Machine-learning estimates, not calculations

The silicon-lithium pair ($\mathrm{Si_{F}}$–$\mathrm{Li_{i}}$) in fluorite calcium fluoride was studied in ML-HSE (remark: shallow levels aren't counted), where its transition level ε(2+/4+) measured from the VBM equals 3.8 eV.
The zinc-potassium pair ($\mathrm{Zn_{Ge}}$–$\mathrm{K_{i}}$) in α-quartz germania was studied in ML-predicted HSE (remark: shallow levels aren't counted), where its transition level ε(0/+) measured from the VBM equals 1.45 eV.
Within ML-predicted HSE, carbon-site molybdenum adjacent to silicon-site vanadium in 4H-silicon carbide (remark: shallow levels aren't counted) is found to have a transition level ε(-/0) measured from the VBM of 2.83 eV.
The germanium-copper pair ($\mathrm{Ge_{Ga}}$–$\mathrm{Cu_{i}}$) in hexagonal gallium(III) nitride was studied in ML-predicted HSE (remark: shallow levels aren't counted), where its transition level ε(0/2+) measured from the VBM equals 2.55 eV.